Output of a DFT surrogate for real and hypothetical materials (not calculations)

In₀.₁₂₅Al₀.₈₇₅As₀.₅P₀.₅/Si₀.₅Ge₀.₄₃₇₅Sn₀.₀₆₂₅ heterojunction, pseudomorphic on GaAs(110) by ML-HSE06 + spin-orbit coupling (remark: this method failed a lab check) => Ev(In₀.₁₂₅Al₀.₈₇₅As₀.₅P₀.₅) - Ev(Si₀.₅Ge₀.₄₃₇₅Sn₀.₀₆₂₅) -0.99 eV
amorphous SiO2/HfO2 with an oxide layer of 50% Ag and 50% P by ML-r²SCAN (remark: a learned potential made the glass; this method failed a lab check; the HfO2 is largely crystalline) => threshold voltage shift ΔVth -0.855 V
LiGaSiAs2Te (Cc) by ML-HSEsol => total (electronic + ionic) dielectric constant 10.6
hexagonal LaGa₂(0001) on a cubic MgSe₂(100) substrate by ML-r²SCAN+rVV10 with HSE06 band edges (remark: this method failed a lab check) => Ec − EF at the interface 0.91 eV